Surrogate-model predictions

Crystal  System  Theory  Binding energy (positive if they attract) (W_Hf(-4) + H_i(-1) → W_Hf–H_i(-5)) [eV]
polar orthorhombic HfO2  W on Hf's site next to interstitial H  ML-predicted HSE06  0.07